A fitted model's guesses (not simulated directly)

At the ML-r²SCAN level, orthorhombic Sr₃Si₄ (Cmcm, orthorhombic) shows a plasma frequency of 2.44 eV. At the ML-r²SCAN+rVV10 with HSE06 band edges level, the Cmcm SnSe(010)/I4/mmm Sr₄As₂O(001) heterojunction shows a valence offset (film less substrate) of 0.33 eV. According to ML-r²SCAN with HSE06's shift, hafnium titanium tantalum oxide glass (Ti/(Hf+Ti+Ta) = 0.39, Ta/(Hf+Ti+Ta) = 0.11) (remark: a learned potential made the glass; this method failed a lab check) has a predicted Tauc gap of 4.26 eV. According to ML-HSE06 on a learned potential's paths, copper vacancy (V_{Cu}) diffusion in orthorhombic CdCuScSe₃ (Cmcm, orthorhombic) (ion charge: 1, path: the easiest) has a migration barrier of 1.00 eV. At the ML-r²SCAN level, ScPt3 on Ge(001) shows an interface energy of 0.37 J/m². According to ML-r²SCAN, monoclinic Li₂InTiTe₂S₂ (C2, monoclinic) has a bulk modulus of 35.5 GPa. According to ML-r²SCAN+rVV10 with HSE06 band edges, P-3m1 Mg3Sb2(10-11) on P63/mmc Li3As(10-11) has a valence offset (film less substrate) of 0.55 eV. According to ML-r²SCAN+rVV10 with HSE06 band edges, the Co(0001)/AlN(101̄0) interface has an electron barrier of 3.05 eV. At the ML-r²SCAN+rVV10, quasi-harmonic to first order level, monoclinic Cs₂GeS₃ (C2/m, monoclinic) shows a mean linear thermal expansion at 300 K by r2SCAN of 28.6 10⁻⁶/K. According to ML-r²SCAN+rVV10, a neutral missing sulfur atom (V_{S}) in monoclinic Na₂In₂B₂Te₃S₇ (C2/c, monoclinic) (sulfur-rich environment) has a formation energy of 1.47 eV. At the ML-r²SCAN with HSE06 band edges level, a zinc interstitial defect (Znᵢ) in orthorhombic Ba₅(BO₃)₃Br (C222₁, orthorhombic) (under the most favorable growth conditions for the defect) (remark: further charges may be stable) shows a formation energy with Fermi level in mid gap of 2.24 eV. At the ML-r²SCAN level, a neutral missing nitrogen atom (V_{N}) in monoclinic La₂InN₃ (C2/m, monoclinic) (nitrogen-rich environment) shows a formation energy of 1.57 eV. According to ML-r²SCAN with HSE06 band edges, TiIr on GaN(10-10) (remark: this method failed a lab check) has an electron barrier of 0.67 eV. According to ML-r²SCAN, monoclinic Sr₆La₉In₄₀Pt₆Au₉ (C2/m, monoclinic) has a plasma frequency of 2.65 eV. At the ML-r²SCAN+rVV10 level, ML α-In₂Se₃ (tetrahedral In down) on a Td-MoTe₂ electrode shows a unrelaxed work of separation of 0.24 J/m². According to ML-r²SCAN+rVV10 with HSE06 band edges, the Pt₃Sn(111)/baddeleyite-type HfO₂(111) interface has an electron barrier of 2.32 eV. At the ML-r²SCAN+rVV10 level, titanium zirconium aluminum oxide glass (Zr/(Ti+Zr+Al) = 0.29, Al/(Ti+Zr+Al) = 0.19) (remark: a learned potential made the glass) shows a density of 4.32 g/cm³. According to ML-r²SCAN, the orthorhombic Mg₂LaInS₅ (010) surface (Cmc2₁, orthorhombic) (from the bulk band edges) has an ionization potential of 6.64 eV. At the ML-r²SCAN level, cubic Ba₂CoBi (Fm3̄m, cubic) shows an electronic permittivity by r2SCAN of 15.0. At the ML-r²SCAN+rVV10 level, monoclinic Ca₆Sb₃P (P2₁/c, monoclinic) shows a shear modulus of 16.1 GPa. According to ML-r²SCAN+rVV10, monoclinic Ta₂Mn₅Nb₃Cr₃Te₂₀ (Cm, monoclinic) has a bulk modulus of 36.5 GPa. At the ML-r²SCAN level, Pd8CuMn2 (C2/m) shows a plasma frequency of 3.25 eV. According to ML-r²SCAN, the rhombohedral Zr₅Sb₃P (101̄7) surface (R3̄m, rhombohedral) has a surface energy of 1.16 J/m². According to ML-r²SCAN, the rhombohedral KTiO₂ (112̄3) surface (R3̄m, rhombohedral) has a work function of 2.23 eV. At the ML-r²SCAN level, the (001) surface of La2Ni2Mn (C2/c) shows a surface energy of 0.99 J/m². According to ML-r²SCAN, Pt2Ga5 (C2/c) has a mean linear thermal expansion at 300 K of 13.1 ppm/K. At the ML-r²SCAN level, the Ge(100)–LaSi interface shows an interface energy of -0.28 J/m². According to ML-r²SCAN with hybrid band edges, NdO₁.₂₉N₀.₁₄/GaN (remark: a learned potential made the glass; this method failed a lab check; 4f levels left out) has an electron barrier of 1.07 eV. At the ML-r²SCAN level, orthorhombic Ca₂Pd₄BiP₃ (Amm2, orthorhombic) shows a plasma frequency of 3.82 eV. At the ML-r²SCAN+U level, monoclinic Ga₂Fe₆Cu₃NiO₁₆ (C2, monoclinic) shows a formation energy of -1.54 eV per atom. According to ML-HSE06, triclinic Fe₄Re₄Cl₂₁F₇ (P1, triclinic) has an electronic permittivity of 3.35. At the ML-r²SCAN+rVV10 level, Ge–Sb–Se glass (37 at.% Ge, 28 at.% Sb and 35 at.% Se) (remark: a learned potential made the glass) shows a formation energy of -0.03 eV/atom.